Machine-learning estimates, not calculations

Fm-3m NaF (100) with a Fm-3m Yb (111) overlayer by surrogate r²SCAN+rVV10 (remark: this method failed a lab check: work of separation) → work of separation 0.4 J/m²
Fm-3m Ir (111) with a Fm-3m NiSi2 (110) overlayer by surrogate r²SCAN+rVV10 → work of separation 4.38 J/m²
C2/m TaTe2 (20-1) with a Pm-3m VTc (111) overlayer by surrogate r²SCAN+rVV10 → work of separation 1.84 J/m²
CuAu (101) in contact with CrB-structured NbB (111) by surrogate r²SCAN+rVV10 (remark: this method has passed no lab check, and failed one on pairs that react) → work of separation 3.21 J/m²
Pnma SrIn2O4 (001) with a Pm-3m LaSn3 (110) overlayer by surrogate r²SCAN+rVV10 (remark: this method failed a lab check: work of separation) → work of separation 1.41 J/m²
P63/mmc TiSe(10-10) on Fm-3m LaMg3(110) by surrogate r²SCAN+rVV10 → work of separation 1.38 J/m²
I4/mmm SnF4 (001) with a F-43m GaAs (100) overlayer by surrogate r²SCAN+rVV10 → work of separation 1.03 J/m²
I41/amd TbAsO4 (100) with a P63/mmc Mg (0001) overlayer by surrogate r²SCAN+rVV10 (remark: this method failed a lab check: work of separation) → work of separation 0.8 J/m²
P6/mmm YSi2(10-11) on I4/m Ta4N5(100) by surrogate r²SCAN+rVV10 → work of separation 1.88 J/m²
P4/nmm Ba2OTe (001) with a Fm-3m LaSb (100) overlayer by surrogate r²SCAN+rVV10 (remark: this method failed a lab check: work of separation) → work of separation 0.33 J/m²
Cmcm BaZnOS (010) with a Fd-3m Ge (100) overlayer by surrogate r²SCAN+rVV10 → work of separation 0.69 J/m²
P63/mmc VP (10-10) with a P4/mmm NbRu (101) overlayer by surrogate r²SCAN+rVV10 → work of separation 3.8 J/m²
P6/mmm ScB2 (10-11) with a P4/mmm PdHg (101) overlayer by surrogate r²SCAN+rVV10 → work of separation 2.35 J/m²
Pm-3m TmTl (100) with a P6/mmm LaCu2 (10-11) overlayer by surrogate r²SCAN+rVV10 → work of separation 2.24 J/m²
I4/mmm MoSi2(001) on P-421m BaS3(001) by surrogate r²SCAN+rVV10 (remark: this method failed a lab check: work of separation) → work of separation 1.32 J/m²
C2/m Nb2Se (001) with a R3m NiS (02-21) overlayer by surrogate r²SCAN+rVV10 → work of separation 1.28 J/m²